Surrogate-model predictions

At the surrogate HSE06 hybrid DFT level, an As substitutional on O neighboring a vacant Hf site in o-HfO2 [Pca21] (remark: shallow levels aren't counted) shows a transition level above valence band (+1/-1) of 2.67 eV.
At the ML-HSE06 hybrid DFT level, Fe on Al's site next to Ga on Al's site in wurtzite AlN [P63mc] shows a binding energy (positive if they attract) (Fe_Al(0) + Ga_Al(0) → Fe_Al–Ga_Al(0)) of -0.02 eV.
At the ML-HSE06 hybrid DFT level, a Si substitutional on N neighboring a K interstitial in wurtzite GaN shows a binding energy (positive if they attract) (Si_N(+1) + K_i(+1) → Si_N–K_i(+2)) of -0.02 eV.
At the ML-HSE06 hybrid DFT level, a B substitutional on Si neighboring a Mg substitutional on Si in 4H-SiC (remark: shallow levels aren't counted) shows a transition level above valence band (0/-1) of 0.7 eV.
According to ML-estimated HSE06 hybrid DFT, Ag on Al's site next to interstitial Al in θ-Al2O3 [C2/m] has a binding energy (positive if they attract) (Ag_Al(-2) + Al_i(+2) → Ag_Al–Al_i(0)) of 3.13 eV.
According to ML-estimated HSE06 hybrid DFT, a Ba substitutional on Zr neighboring a N substitutional on O in m-ZrO2 (remark: shallow levels aren't counted) has a transition level above valence band (+2/0) of 2.04 eV.